orthorhombic PbSeS3 (Pna21), absolute temperature 300 K / ML-r2SCAN+rVV10 / lattice thermal conductivity in 100 nm grains 0.50 W/(m K)